Approximate values from a learned model for materials that may not exist (not calculations)

1. CuV3O8 (space group P-1), (10-2) surface, from the bulk band edges: ML-r2SCAN meta-GGA ionization energy 7.02 eV
2. orthorhombic Er-Ir-In compound Er2Ir2In (space group No. 71), neutral erbium-site vacancy, at the Er-rich extreme: ML-r2SCAN meta-GGA formation energy 3.62 eV
3. hexagonal Zr-Ga-Co compound Zr6Ga9Co4(10-12) surface (space group No. 189): ML-r2SCAN meta-GGA adsorption energy of Cl by r2SCAN -2.54 eV
4. bilayer LiReO2F4: ML-r2SCAN+rVV10 (remark: this method failed a lab check) work of separation 0.296 J/m²